# A fitted model's guesses for real and hypothetical materials

When the interface of KTaO<sub>3</sub> with K<sub>0.5</sub>Na<sub>0.5</sub>Ta<sub>0.5</sub>Sb<sub>0.5</sub>O<sub>3</sub> (substrate: Ba<sub>0.5</sub>Pb<sub>0.5</sub>TiO<sub>3</sub>(001)) is calculated with an ML model of a dielectric-dependent hybrid + spin-orbit coupling (remark: this method failed a lab check), the valence-band edge of KTaO<sub>3</sub> above that of K<sub>0.5</sub>Na<sub>0.5</sub>Ta<sub>0.5</sub>Sb<sub>0.5</sub>O<sub>3</sub> is 0.33 eV.

When melt-quenched amorphous In-Nb-O (cation ratio In:Nb = 69:31) is calculated with ML-r²SCAN+rVV10 (remark: a learned potential made the glass), the tensile modulus is 97 GPa.

We ran ML-r²SCAN+rVV10 and HSE06 on monoclinic SnCu(SO<sub>4</sub>)(OH)<sub>2</sub> (P2<sub>1</sub>/c) and found that its electronic part of the relative permittivity (ε<sub>el</sub>) is 3.20.

We ran ML-r²SCAN on orthorhombic Sr<sub>3</sub>Sc<sub>2</sub>P<sub>4</sub> (Immm) and found that its estimated band-gap energy is 0.83 eV.

We ran ML-r²SCAN on the (0001) surface of hexagonal IrAs (P6<sub>3</sub>/mmc) and found that its surface energy γ is 1.07 J m-2.

When amorphous La54Hf26Y20 oxide is calculated with ML-r²SCAN (remark: a learned potential made the glass), the static dielectric constant is 23.0.

We ran ML-r²SCAN on the (001) surface of La3AlO6 (P-1) (from the bulk band edges) and found that its E<sub>vac</sub> − E<sub>VBM</sub> is 5.21 eV.

When melt-quenched amorphous Si<sub>16.7</sub>Ta<sub>10.2</sub>Y<sub>9.4</sub>O<sub>45.2</sub>N<sub>18.5</sub> is calculated with ML-r²SCAN (remark: a learned potential made the glass), the form. energy is -2.55 eV/atom.

When rhombohedral Li<sub>6</sub>Mg<sub>2</sub>SnS<sub>6</sub> (R-3) is calculated with ML-r²SCAN+rVV10, the electron effective mass m* is 0.70 m₀.

We ran ML-r²SCAN+rVV10 on amorphous Ta55Nb28La17 oxide (remark: a learned potential made the glass) and found that its mass density ρ<sub>m</sub> is 6.51 g/cm^3.

We ran ML-r²SCAN on amorphous Al<sub>2</sub>O<sub>3</sub> with a crystalline V<sub>3</sub>Al metal gate (remark: a learned potential made the glass) and found that its unrelaxed W<sub>sep</sub> is 2.88 J m-2.

When the (100) surface of pyrochlore Lu<sub>2</sub>Ru<sub>2</sub>O<sub>7</sub> is calculated with an ML model of the study of adsorption in HSE06 (starting from r²SCAN+rVV10's structures), the adsorption energy E<sub>ads</sub> of CO calculated with the HSE06 hybrid functional is -1.36 eV.

We ran ML-r²SCAN on the (40-41) surface of rhombohedral AlHf<sub>3</sub>O<sub>3</sub>N<sub>3</sub> (R-3) and found that its E<sub>vac</sub> − E<sub>VBM</sub> is 5.52 eV.

When orthorhombic Sr<sub>4</sub>NiO<sub>5</sub> (Pmmm) is calculated with ML-r²SCAN+U, the bulk modulus K is 100 GPa.

We ran ML-r²SCAN on the (100) surface of TmCu4Sn8 (I4/mmm) and found that its E<sub>ad</sub> of F using r²SCAN is -1.49 eV.

When melt-quenched amorphous Al-Ti-O (cation ratio Al:Ti = 61:39) is calculated with ML-r²SCAN (remark: a learned potential made the glass), the static dielectric constant is 15.1.

We ran ML-r²SCAN+rVV10 on the monolayer α-In<sub>2</sub>Se<sub>3</sub> (tetrahedral In down)/Ni(100) interface and found that its unrelaxed work of adhesion is 3.63 J m-2.

We ran ML-r²SCAN on the (01-12) surface of Zr3MoRuGa (P3m1) and found that its vacuum work function is 3.96 eV.

We ran ML-HSE06 on monoclinic SrGe<sub>2</sub>O<sub>5</sub> (Pc) (remark: without LO-TO splitting) and found that its top zone-centre optical mode is 895 cm^-1.

We ran ML-HSE06 + spin-orbit coupling on AlP0.75Sb0.25/In0.3125Al0.6875P on GaP(001) (remark: this method failed a lab check) and found that its conduction-band edge of In<sub>0.3125</sub>Al<sub>0.6875</sub>P above that of AlP<sub>0.75</sub>Sb<sub>0.25</sub> is 0.18 eV.

We ran ML-r²SCAN+U on rhombohedral Zn<sub>2</sub>MoWO<sub>6</sub> (R3) and found that its bulk modulus K is 192 GPa.

When monoclinic NaCa(TeO<sub>4</sub>)F (C2/c) is calculated with ML-HSE06, the electronic part of the relative permittivity (ε<sub>el</sub>) is 2.56.

When monoclinic Hf<sub>3</sub>ZrN<sub>2</sub> (C2/m) is calculated with ML-r²SCAN, the shear elastic modulus is 94 GPa.

We ran ML-r²SCAN on tetragonal SrRuH<sub>8</sub> (I4<sub>1</sub>/acd) and found that its estimated band-gap energy is 3.56 eV.